formula	method	remark	hole barrier from the first layer into the second [eV]
Al0.9375In0.0625As–GaSb0.5625As0.4375 heterointerface on GaP0.875Sb0.125(001)	ML-HSE06 + spin-orbit coupling	this method failed a lab check	-1.27
Zn0.5Cd0.5S0.1875Se0.5625Te0.25/Al0.3125Ga0.6875As0.4375Sb0.5625 on InP(001)	ML-HSE06 + spin-orbit coupling	this method failed a lab check	-0.89
InP–GaSb0.375As0.625 heterointerface on InP(001)	ML-HSE06 + spin-orbit coupling	this method failed a lab check	-0.79
GaP–Al0.875Ga0.125As0.625P0.375 heterointerface on InP(001)	ML-HSE06 + spin-orbit coupling	this method failed a lab check	0.35
ZnS–Ga0.8125Al0.1875P heterointerface on GaP(001)	ML-HSE06 + spin-orbit coupling	this method failed a lab check	-0.97
InP–MgTe0.25Se0.75 heterointerface on GaSb(110)	ML-HSE06 + spin-orbit coupling	this method failed a lab check	0.91
GaSb0.6875As0.3125–In0.125Al0.875As0.0625Sb0.9375 heterointerface on In0.77Ga0.23P(001)	ML-HSE06 + spin-orbit coupling	this method failed a lab check	0.12
Mg0.5Cd0.5Se–InSb0.125As0.875 heterointerface on GaSb(110)	ML-HSE06 + spin-orbit coupling	this method failed a lab check	-1.43
Ge–InP0.5625As0.4375 heterointerface on In0.875Al0.125As(110)	ML-HSE06 + spin-orbit coupling	this method failed a lab check	0.87
Al0.6875Ga0.3125As/CdSe on InP(001)	ML-HSE06 + spin-orbit coupling	this method failed a lab check	0.57
In0.125Ga0.875Sb/In0.375Al0.625Sb on GaSb(001)	ML-HSE06 + spin-orbit coupling	this method failed a lab check	0.19
MgS0.25Se0.6875Te0.0625–In0.125Al0.1875Ga0.6875As0.5625Sb0.4375 heterointerface on InP(110)	ML-HSE06 + spin-orbit coupling	this method failed a lab check	-2.01
Al0.6875In0.3125N–In0.25Al0.125Ga0.625N heterointerface on AlN(0001)	ML-HSE06 + spin-orbit coupling	this method failed a lab check	-0.19
Si0.9375Ge0.03125Sn0.03125–Ge0.4375Si0.5625 heterointerface on GaAs(001)	ML-HSE06 + spin-orbit coupling	this method failed a lab check	-0.16
Ga0.75In0.25N–Ga0.5625Al0.4375N heterointerface on AlN(0001)	ML-HSE06 + spin-orbit coupling	this method failed a lab check	0.74
ZnTe0.3125Se0.6875–GaAs heterointerface on GaAs(001)	ML-HSE06 + spin-orbit coupling	this method failed a lab check	-0.33
In0.875Ga0.125As0.125P0.875–GaP0.1875As0.8125 heterointerface on ZnSe(001)	ML-HSE06 + spin-orbit coupling	this method failed a lab check	-0.17
In0.75Al0.0625Ga0.1875As–In0.125Al0.875As0.25Sb0.75 heterointerface on In0.875Al0.125As(001)	ML-HSE06 + spin-orbit coupling	this method failed a lab check	-0.19
Cd0.9375Zn0.0625Se–Ga0.4375In0.5625As heterointerface on InP(001)	ML-HSE06 + spin-orbit coupling	this method failed a lab check	-0.73
Sn0.09375Ge0.90625–AlP0.75As0.25 heterointerface on Ge(110)	ML-HSE06 + spin-orbit coupling	this method failed a lab check	1.69
Si0.34375Ge0.65625/Si0.03125Ge0.96875 on Si(001)	ML-HSE06 + spin-orbit coupling	this method failed a lab check	-0.33
GaP0.25As0.75–Al0.3125Ga0.6875P0.625Sb0.375 heterointerface on GaAs(001)	ML-HSE06 + spin-orbit coupling	this method failed a lab check	-0.23
Al0.625Ga0.375As0.375P0.625–In0.125Al0.1875Ga0.6875As heterointerface on AlP(001)	ML-HSE06 + spin-orbit coupling	this method failed a lab check	-0.72
In0.5625Ga0.4375As0.625P0.375/GaAs0.3125Sb0.6875 on AlAs0.875Sb0.125(110)	ML-HSE06 + spin-orbit coupling	this method failed a lab check	-0.82